Output of a DFT surrogate for materials that may not exist (not calculations):

We ran ML-r2SCAN+rVV10 on Cd(0001) on a LiCl(001) (rock salt type) substrate (remark: this method failed a lab check) and found that its W_sep is 0.26 J/m². We ran ML-r2SCAN+rVV10 with HSE06 band edges on monolayer Bi2Se3 on TaN(100) (remark: this method failed a lab check) and found that its n-type SBH is -0.76 eV. We ran ML-r2SCAN+rVV10 on Mg3MnTe4 in Pmn21, #31 (remark: without LO-TO splitting) and found that its maximum zone-center phonon frequency (no LO-TO splitting) is 271 cm^-1. We ran ML-r2SCAN+rVV10 with HSE06 band edges on P21/c MoO2(10-1) on Pnma Sr2Si(010) (remark: this method failed a lab check) and found that its n-type SBH is 0.55 eV.